Surrogate-model predictions

* AuSn4(010)/V5Si3(100): surrogate r2SCAN+rVV10 work of separation 2.8 J/m²
* Li(111)/Rh(111): surrogate r2SCAN+rVV10 work of separation 2.76 J/m²
* SmRh(110)/SrMg(110): surrogate r2SCAN+rVV10 work of separation 1.71 J/m²
* P63/mcm Hf5Si3(10-10) on Pm-3m RuAl(110): surrogate r2SCAN+rVV10 work of separation 4.57 J/m²